Task: estimate the ML-r²SCAN result for Ru2Fe2ScMgTm3 (I-42d) (remark: 4f levels left out).
Answer: estimated bandgap 0.00 eV

Task: estimate the ML-r²SCAN result for largely disordered AlHf/Al2O3 (remark: a learned potential made the glass).
Answer: rigid work of separation 2.97 J/m2

Q: What does ML-r²SCAN give for amorphous GaIrZr (atomic ratio Ga:Ir:Zr = 50:32:18) (remark: a learned potential made the glass)?
A: The mass density is 10.87 g/cm^3.

Task: estimate the ML model of the study of a defect (r2SCAN, against HSE06's band edges) result for a zinc interstitial (Zn_i) in Ta2Ba2O7 (Cmcm) (remark: further charges may be stable).
Answer: defect formation energy (DFE) with EF at the center of the band gap, under defect-favoring growth conditions -1.82 eV

Q: What does ML-r2SCAN+rVV10 give for a film of CuPd(110) on KBr(001) (remark: this method failed a lab check)?
A: The work of separation W_sep is 0.58 J/m2.

Q: What does ML-r2SCAN+rVV10 give for a film of Tl(0001) on OsO2(110) (remark: this method failed a lab check)?
A: The work of separation W_sep is 1.53 J/m2.

Q: What does ML-r2SCAN+rVV10 give for Si2Se2SO (P-1)?
A: The formation enthalpy is -1.14 eV per atom.

Q: What does ML-r²SCAN give for a (100) slab of CaHg7Rb16F32 (Pmmm)?
A: The surface energy γ is 0.26 J/m2.

Task: estimate the ML-r2SCAN+rVV10 result for single-layer SnSe2 contacted by TaC(100).
Answer: unrelaxed W_sep 1.24 J/m2

Q: What does ML-r2SCAN+rVV10 give for a film of Ca(111) on Ti-ended Ti2AlN(0001) (remark: this method failed a lab check)?
A: The work of separation W_sep is 2.27 J/m2.

Task: estimate the ML-r²SCAN result for Rh2P3H (C2/c) (at 300 K).
Answer: kL (no isotope scattering) 26.7 W m⁻¹ K⁻¹

Q: What does ML-r2SCAN with HSE06's shift give for amorphous Sn52In26W17Zn5 oxide (remark: a learned potential made the glass; this method failed a lab check)?
A: The estimated Tauc gap is 3.16 eV.